amorphous Cr65Hf35 oxide was studied in ML-DFT-r2SCAN (remark: a learned potential made the glass), where its static dielectric constant ε<sub>0</sub> equals 12.8.
C7H7CuINO (P212121) was studied in ML-DFT-r2SCAN, where its total (electronic + ionic) dielectric constant equals 4.81.
Within ML-r2SCAN+rVV10, P<sub>9</sub>H<sub>11</sub>FO<sub>4</sub> (P-1) is found to have a shear modulus of 5.5 GPa.
Within ML-r2SCAN+rVV10, amorphous YMgSnO<sub>x</sub> (Y:Mg:Sn = 73:16:11) (remark: a learned potential made the glass) is found to have a formation energy per atom of -3.43 eV per atom.
In<sub>x</sub>Al<sub>1−x</sub>As (x = 0.375)/Zn<sub>0.3125</sub>Cd<sub>0.5625</sub>Mg<sub>0.125</sub>S, pseudomorphic on AlAs(001) was studied in ML-HSE06 + SOC (remark: this method failed a lab check), where its valence band discontinuity ΔE<sub>v</sub> (positive if higher in In<sub>0.375</sub>Al<sub>0.625</sub>As) equals 1.43 eV.
Cs<sub>6</sub>Si<sub>2</sub>OSe<sub>6</sub> (P2<sub>1</sub>/c) was studied in ML-DFT-r2SCAN, where its formation energy per atom equals -1.46 eV per atom.
Within ML-r2SCAN+rVV10, Rb<sub>2</sub>Zn<sub>2</sub>HfS<sub>5</sub> (Cmcm) (temp. 300 K) is found to have an isotopically pure κ<sub>ph</sub> of 1.58 W m-1 K-1.
Nd<sub>2</sub>NiIn (Cmcm) was studied in ML-DFT-r2SCAN, where its shear modulus equals 19.7 GPa.
Within ML-r2SCAN+rVV10, cubic YB<sub>6</sub> (110) deposited on monoclinic In<sub>6</sub>S<sub>7</sub> (100), coincidence cell 2 (remark: this method failed a lab check) is found to have an interfacial work of separation of 1.39 J/m2.
The (1 0 3) surface of Ta<sub>4</sub>Ir<sub>5</sub> (Immm) was studied in ML-DFT-r2SCAN, where its WF equals 4.52 eV.
The (20-21) surface of MgHf<sub>4</sub>B<sub>6</sub> (P-6m2) was studied in ML-DFT-r2SCAN, where its surface formation energy equals 2.47 J/m2.
Within ML-DFT-r2SCAN, amorphous Si80Ba20 oxide (remark: a learned potential made the glass) is found to have a static dielectric constant ε<sub>0</sub> of 6.38.
Within ML-DFT-r2SCAN, Ta2Co on 4H-SiC(000-1) is found to have an energy per unit interface area of 1.72 J/m2.
Within ML-r2SCAN+rVV10 with HSE06 band edges, the cubic Au (100)/orthorhombic KNbO<sub>3</sub> (100) contact (remark: this method failed a lab check) is found to have a Schottky barrier height for electrons of 0.80 eV.
a BiAl0.75Sc0.25O3/PbGeO3 heterostructure, coherently strained to (001)-oriented LaGaO3 was studied in an ML model of a dielectric-dependent hybrid + SOC (remark: this method failed a lab check), where its conduction band discontinuity ΔE<sub>c</sub> (positive if higher in PbGeO<sub>3</sub>) equals -2.09 eV.
Ca on In's site in In3AlS6 (I41/amd) was studied in an ML model of the study of a defect (r2SCAN, against HSE06's band edges, with one trapped carrier's self-interaction removed) (remark: further charges may be stable), where its formation energy of the defect with the Fermi level at mid-gap, under growth conditions that favour it equals 1.02 eV.
The (1 1 0) surface of Li<sub>6</sub>BeGaSiP<sub>5</sub> (C2) was studied in ML-r2SCAN+rVV10, where its surface formation energy equals 0.76 J/m2.
Within ML-r2SCAN with HSE06 band edges, an oxygen interstitial (O<sub>i</sub>) in ScSbO<sub>4</sub> (Pnc2) (optimal growth conditions for forming the defect) (remark: further charges may be stable) is found to have a defect formation enthalpy with the Fermi energy at midgap of 3.42 eV.
Within ML-DFT-r2SCAN, Hf3MoN6 (Amm2) is found to have a Tr(κ<sub>L</sub>)/3 of the isotopically pure material at 300 K (BTE, r2SCAN functional) of 8.3 W m-1 K-1.
Within ML-DFT-r2SCAN, a-SiO<sub>2</sub>/a-HfO<sub>2</sub> (oxide layer: 50% Lu + 50% Nb, 3.6×10¹⁴ cations/cm²) (remark: a learned potential made the glass; this method failed a lab check; the HfO2 is largely crystalline) is found to have a Vth change of -0.066 V.
cubic Cs (110) deposited on SrB<sub>2</sub>O<sub>4</sub> (001) (Pbcn) was studied in ML-r2SCAN+rVV10 (remark: this method failed a lab check), where its interfacial work of separation equals 0.22 J/m2.
amorphous La69Mg18Hf7Al6 oxide was studied in ML-DFT-r2SCAN (remark: a learned potential made the glass), where its static dielectric constant ε<sub>0</sub> equals 23.5.
amorphous titanium hafnium oxide (Hf/(Ti+Hf) = 0.3) was studied in ML-r2SCAN+rVV10 (remark: a learned potential made the glass), where its density ρ equals 5.72 g cm⁻³.
niobium in palladium at 600 K was studied in ML-DFT-r2SCAN, where its ΔG<sub>seg</sub> (bulk → GB) equals -0.09 eV.
The (010) surface of Pt3Pb5 (Cmcm) was studied in ML-DFT-r2SCAN, where its surface formation energy equals 0.43 J/m2.
Within ML-r2SCAN+rVV10, Ga<sub>2</sub>TeSe<sub>6</sub> (C2/c) (remark: without LO-TO splitting) is found to have a highest phonon wavenumber at q = 0 (without LO–TO splitting) of 278 cm⁻¹.
The (110) surface of Cs2ZrO3 (Cmcm) was studied in ML-r2SCAN+rVV10, where its ionization energy equals 3.30 eV.
Hydrogen at an interstitial site (H<sub>i</sub>) in CsDy<sub>3</sub>Se<sub>5</sub> (Pnma) was studied in an ML model of the study of a defect (r2SCAN+rVV10, against HSE06's band edges) (remark: further charges may be stable), where its formation energy of the defect with the Fermi level at mid-gap, under growth conditions that favour it equals 1.56 eV.
Within ML-DFT-r2SCAN, amorphous TaWBiO<sub>x</sub> (Ta:W:Bi = 41:36:23) (remark: a learned potential made the glass) is found to have a static dielectric constant ε<sub>0</sub> of 16.8.
Within ML-DFT-r2SCAN, the (1 0 1) surface of CdAlOAs (P1) is found to have an ionization energy of 5.07 eV.
Within ML-DFT-r2SCAN, La<sub>2</sub>CuSe<sub>4</sub> (P2<sub>1</sub>/c) is found to have a total (electronic + ionic) dielectric constant of 22.9.
Within ML-r2SCAN+rVV10, monoclinic ZrS<sub>3</sub> (001) deposited on orthorhombic ZrO<sub>2</sub> (110) (remark: this method failed a lab check) is found to have an interfacial work of separation of 0.52 J/m2.